These calculated values have been blurred a little, so none is exact

Calculations on La on Zr's site next to Y on Zr's site in monoclinic ZrO2 (P21/c) with approximate DFT-HSE06 yield a binding energy (positive if they attract) (between neutral defects) of 1.05 eV. Calculations on C on O's site next to Y on Hf's site in HfO2 (Pca21) with approximate DFT-HSE06 yield a binding energy (positive if they attract) (C_O(+1) + Y_Hf(-1) → C_O–Y_Hf(0)) of -0.26 eV. With approximate DFT-HSE06, we obtain for As on N's site next to Sc on Ga's site in wurtzite GaN (P63mc) a binding energy (positive if they attract) (As_N(+1) + Sc_Ga(0) + h⁺ → As_N–Sc_Ga(+2)) of -0.6 eV. With approximate DFT-HSE06, we obtain for the N<sub>P</sub>-Te<sub>P</sub> complex in GaP a binding energy (positive if they attract) (N_P(0) + Te_P(+1) → N_P–Te_P(+1)) of 0.51 eV. With approximate DFT-HSE06, we obtain for F on O's site next to Mg on Ga's site in beta-Ga2O3 (C2/m) a binding energy (positive if they attract) (between neutral defects) of 4.2 eV. With approximate DFT-HSE06, we obtain for the Sn<sub>Si</sub>-Zn<sub>Si</sub> complex in Si a binding energy (positive if they attract) (Sn_Si(0) + Zn_Si(-1) → Sn_Si–Zn_Si(-1)) of 0.43 eV. Calculations on F on O's site next to interstitial O in α-Al2O3 (R-3c) with approximate DFT-HSE06 (remark: F_O–O_i(-1) has rearranged away from the named sites) yield a binding energy (positive if they attract) (F_O(+1) + O_i(-2) → F_O–O_i(-1)) of 3.58 eV. With approximate DFT-HSE06, we obtain for the Ca<sub>Al</sub>-Zn<sub>Al</sub> complex in AlN a binding energy (positive if they attract) (Ca_Al(0) + Zn_Al(0) → Ca_Al–Zn_Al(0)) of 0.41 eV. With approximate DFT-HSE06, we obtain for a vacancy of Zr next to interstitial H in ZrSiO4 (I41/amd) (remark: the host may rearrange around v_Zr–H_i(0); the host may rearrange around v_Zr(0)) a binding energy (positive if they attract) (between neutral defects) of 6.16 eV. With approximate DFT-HSE06, we obtain for the Zr<sub>In</sub>-V<sub>O</sub> complex in bixbyite In<sub>2</sub>O<sub>3</sub> (Ia-3) a binding energy (positive if they attract) (Fermi level at the conduction band's bottom) of -0.33 eV. With approximate DFT-HSE06, we obtain for Na on Cd's site next to Na on Cd's site in zinc-blende CdTe (F-43m) a binding energy (positive if they attract) (Fermi level at mid-gap) of -0.26 eV. With approximate DFT-HSE06, we obtain for the V<sub>O</sub>-H<sub>i</sub> complex in rutile TiO<sub>2</sub> (P4<sub>2</sub>/mnm) (remark: sensitive to the host's soft mode; the atom fills the vacancy) a binding energy (positive if they attract) (Fermi level at the host's own trapped electron's level) of 0.85 eV. Calculations on the P<sub>Si</sub>-V<sub>Si</sub> complex in β-Si<sub>3</sub>N<sub>4</sub> with approximate DFT-HSE06 (remark: the host may rearrange around P_Si–v_Si(+1); P_Si–v_Si can rearrange into a lower defect; v_Si can rearrange into a lower defect) yield a binding energy (positive if they attract) (Fermi level at the valence band's top) of 0.39 eV. With approximate DFT-HSE06, we obtain for the C<sub>As</sub>-Cu<sub>Ga</sub> complex in GaAs (remark: C_As–Cu_Ga(0) may not be converged) a binding energy (positive if they attract) (Fermi level at the valence band's top) of -0.28 eV. Calculations on the N<sub>O</sub>-V<sub>O</sub> complex in rhombohedral perovskite LaAlO<sub>3</sub> with approximate DFT-HSE06 (remark: N_O–v_O(+6) may not be converged) yield a binding energy (positive if they attract) (N_O(+4) + v_O(+2) → N_O–v_O(+6)) of -0.65 eV. With approximate DFT-HSE06, we obtain for N on O's site next to Zr on La's site in hexagonal La2O3 (P-3m1) (remark: the host may rearrange around N_O(+2)) a binding energy (positive if they attract) (N_O(+2) + Zr_La(+1) → N_O–Zr_La(+3)) of 0.81 eV.